Crystal & Method & Remark & Result \\
\hline
cubic carbon(111)/cubic boron phosphide (110) junction & ML-r²SCAN+rVV10 with HSE06 band edges & - & VBO (C − BP) -0.42 eV \\
cubic praseodymium(III) oxide (110)/orthorhombic calcium stannate (001) junction & ML-r²SCAN+rVV10 with HSE06 band edges & 4f levels left out & VBO (Pr2O3 − CaSnO3) 0.80 eV \\
orthorhombic tantalum(V) nitride (001)/tetragonal thulium oxyiodide (001) junction & ML-r²SCAN+rVV10 with HSE06 band edges & 4f levels left out & VBO (Ta3N5 − TmOI) 1.85 eV \\
Fm-3m LiBr(110) on R-3 La4Ti3O12(0001) & ML-r²SCAN+rVV10 with HSE06 band edges & - & VBO (LiBr − La4Ti3O12) 0.72 eV \\